Rough figures, taken from calculations and perturbed at random

Compound, Space group, System, Theory, Remark, Result
Sc2O3, -, "+2 state of Pt_int, bixbyite", approximate r2SCAN, -, migration barrier (in all three dimensions) 1.6 eV
zinc-blende GaAs, -, interstitial Br atom carrying total charge -1, approximate HSE06, -, long-range migration barrier (in all three dimensions) 0.77 eV
Cu2O, Pn-3m, "interstitial gallium diffusion, cuprite, charge +1", approximate r2SCAN, -, migration barrier (in all three dimensions) 0.74 eV
GaSb, F-43m, "interstitial Ta atom carrying total charge +2, zinc-blende, unpaired electrons: 3", approximate r2SCAN, "The search reached its limit of time before it had tried every likely hop, so a lower path is likelier than usual; The lowest form's or the saddle's largest moves, in the smaller cell and then in HSE06, add up to over 0.8 Å, so HSE06's value is less sure", migration barrier (in all three dimensions) 1.47 eV
polar orthorhombic HfO2, -, diffusing S interstitials in the -2 charge state, approximate HSE06, -, migration energy (along [0 0 1]) 1.19 eV
bulk hexagonal BN, -, "Co interstitial in the 0 charge state, unpaired electrons: 1", approximate r2SCAN, -, hopping barrier for long-range diffusion (within the (0 0 1) plane) 0.12 eV
fcc Al, -, Nb substituting Al and migrating via a Al vacancy, approximate r2SCAN, -, migration barrier (in all three dimensions) 2.21 eV
LaAlO3, -, "vacancy-mediated Cl_O (V_O partner) in the +3 charge state, rhombohedral", approximate r2SCAN, "The guest and the vacancy have formal charges of one sign, so they may repel, and be kept together only by the definition", migration barrier (in all three dimensions) 1.03 eV
rutile GeO2, -, "N_O + V_O complex, q = +1", approximate HSE06, -, diffusion barrier (in all three dimensions) 2.64 eV
WSe2, -, "interstitial Mo atoms, q = +2, bulk 2H, unpaired electrons: 4", approximate HSE06, "r2SCAN's barrier changed by -0.13 eV from the smaller supercell to the larger, so it may not be converged in the cell's size", diffusion barrier (within the (0 0 1) plane) 0.81 eV
C, Fd-3m, "interstitial Pd diffusion, diamond-cubic, charge 0", approximate r2SCAN, -, hopping barrier for long-range diffusion (in all three dimensions) 3.71 eV
AlN, -, "substitutional La on the Al sublattice diffusing with a Al vacancy, q = -3, wurtzite", approximate r2SCAN, -, migration barrier (within the (0 0 1) plane) 3.28 eV
SrTiO3, -, "Sb_int in the +5 charge state, tetragonal", approximate r2SCAN, -, energy barrier for diffusion (excluding formation) (in all three dimensions) 3.72 eV
Al2O3, -, "Si atom at an interstitial site carrying total charge +4, corundum", approximate HSE06, "r2SCAN's barrier changed by +0.51 eV from the smaller supercell to the larger, so it may not be converged in the cell's size", migration barrier (in all three dimensions) 3.07 eV
3C-SiC, -, Zr_int(+2), approximate r2SCAN, "If the spin changes on the way, to 2 unpaired electrons, the barrier in r2SCAN could be as low as 1.84 eV", migration barrier (in all three dimensions) 1.95 eV
garnet Y3Al5O12, -, +3 state of Ga_int, approximate r2SCAN, -, activation energy for migration (in all three dimensions) 1.28 eV